A fitted model's guesses for materials that may not exist (not first-principles results):

ML-r²SCAN run on Ag₇As₂Y (I4/mmm, #139) finished: imaginary part of the dielectric function at 633 nm = 17
ML-r²SCAN run on Ag₂CaRh₂Sc (P-3m1, #164) finished: imaginary part of the dielectric function at 633 nm = 19
ML-r²SCAN run on Ca₂Nb₃Ru (P6₃/mmc, #194) finished: imaginary part of the dielectric function at 633 nm = 22
ML-r²SCAN run on CdPd₁₂Zr₃ (P4/mmm, #123) finished: imaginary part of the dielectric function at 633 nm = 40